A fitted model's guesses for materials that may not exist (not first-principles results)

[ML-r2SCAN] Yb on 6H-SiC(000-1): interfacial energy = 1.13 J m⁻²